ML-r2SCAN meta-GGA predicts that tetragonal Ru4VTi5 (#123) has a shear modulus of 105 GPa.
an ML model of the study of a defect (r2SCAN, against HSE06's band edges) predicts that the H interstitial (H(i)) in cubic ordered In0.75Ga1.25O3 (#230) (remark: further charges may be stable) has a defect's formation energy in mid-gap, under the growth that favours it of -0.35 eV.